Approximate values: calculated results with some random noise added.

If approximate HSE06 is used for the Ga vacancy complexed with S at the O position in monoclinic gallium oxide (remark: S_O–v_Ga can rearrange into a lower defect), the resulting metastable charge-state transition level (-/2-) under the CBM is about 1.82 eV.
Going by approximate r2SCAN, the charge-state transition level (2+/+) referenced to the VBM for the O vacancy complexed with Hf at the Al position in α-alumina should be 2.78 eV.
The approximate r2SCAN result for the Em in the (1 0 0) plane of He hopping between interstitial positions in monoclinic zirconia (neutral) is 1.77 eV.
Evaluating the change in electron Schottky barrier height for Sn for Ge in plane 2 (site 5, with 3 Ge and 1 Si as neighbours) at a contact of amorphous Ti0.50(Si,Ge)0.50 on Si0.5Ge0.5, wide sample 9 with approximate r2SCAN (VASP, relaxed, force limit: 0.01) gives about -0.13 eV.
We consider interstitial H in wurtzite BeO (P63mc), for which the approximate HSE06 metastable charge-state transition level (+/0) referenced to the VBM is 6.77 eV.
Within approximate r2SCAN+rVV10, the work per unit area to separate the interface into two free surfaces for SrTiN2(001) on a strontium stannate (010) substrate comes to about 3.96 J/m2.
System: C at the Si position complexed with C at the N position in beta-silicon nitride; functional: approximate HSE06; charge-state transition level (3+/2+) referenced to the VBM: about -0.07 eV.
The approximate HSE06 data give the pair binding energy (neutral pair from neutral constituents, positive = bound) for Sc on Ga's site next to a vacancy of N in wurtzite GaN (P63mc) as about 0.2 eV.
We consider Co hopping between interstitial positions in wurtzite zinc oxide (+2 charge state, unpaired electrons: 3), for which the approximate HSE06 Em in the (0 0 1) plane is 0.65 eV.
